Surrogate-model predictions

crystal; functional; remark; work of separation [J/m²]
Ce(001)/NbSi2(0001) stack; ML-r2SCAN+rVV10; this method has passed no lab check, and failed one on pairs that react; 2.96
C2 Ni5Ge3(100) on Pm-3n V3Si(110); ML-r2SCAN+rVV10; -; 5.11
rhombohedral Ni3Se2(10-11) on β-MoTe2(001); ML-r2SCAN+rVV10; -; 0.47
I4/mmm NbGa3(001) on F-43m ScPtSb(110); ML-r2SCAN+rVV10; this method failed a lab check: work of separation; 2.2
orthorhombic NiSi(011) on orthorhombic Cu2CdGeS4(110); ML-r2SCAN+rVV10; this method failed a lab check: work of separation; 1.18
orthorhombic FeAl6(100) on cubic CoSi(110); ML-r2SCAN+rVV10; -; 2.98
rhombohedral Bi3Se4(0001) on A15 Nb3Te(100); ML-r2SCAN+rVV10; -; 2.61
hexagonal Hf(10-11) on antiperovskite Ti3InN(100); ML-r2SCAN+rVV10; -; 4.13
Sb(0001) on Mo2C(101) (ζ-Fe2N structure); ML-r2SCAN+rVV10; this method has passed no lab check, and failed one on pairs that react; 1.99
Cmcm ZrSi2(021) on P6/mmm YB2(11-20); ML-r2SCAN+rVV10; -; 2.66
P-6m2 WC(10-10) on R-3m KLaTe2(10-11); ML-r2SCAN+rVV10; this method failed a lab check: work of separation; 0.46
hexagonal Nb2AlC(0001) on cubic BaMoO3(110); ML-r2SCAN+rVV10; -; 2.77
orthorhombic RuB2(001) on cubic NbN(100); ML-r2SCAN+rVV10; -; 2.66
trigonal Ta2C(01-11) on fcc Pt(100); ML-r2SCAN+rVV10; -; 5.08
V(110)/TaN-terminated Ta2N(11−21) stack; ML-r2SCAN+rVV10; this method has passed no lab check, and failed one on pairs that react; 4.62
bct Pa(110) on orthorhombic NiGe(101); ML-r2SCAN+rVV10; -; 3.61
Bi(0001) on Na2O(111) (antifluorite structure); ML-r2SCAN+rVV10; this method failed a lab check: a work of adhesion's change between two substrates; 0.32
orthorhombic Ta5B6(010) on tetragonal TiAlN2(001) [rock salt (100)]; ML-r2SCAN+rVV10; -; 3.37
cubic YSe(100) on trigonal Sc2C(0001); ML-r2SCAN+rVV10; -; 1.47
L12 ThRh3(110) on cubic Li2AgSb(110); ML-r2SCAN+rVV10; this method failed a lab check: work of separation; 2.56
tetragonal Ta2Se(001) on cubic CoO(100); ML-r2SCAN+rVV10; this method failed a lab check: work of separation; 0.78
Zr(0001)/ReB2(11−20) stack; ML-r2SCAN+rVV10; this method has passed no lab check, and failed one on pairs that react; 5.28
cubic TiC(100) on anti-ThCr2Si2-type Gd2BiO2(101); ML-r2SCAN+rVV10; -; 1.69
hexagonal TaB2(10-12) on cubic RbF(100); ML-r2SCAN+rVV10; this method failed a lab check: work of separation; 0.91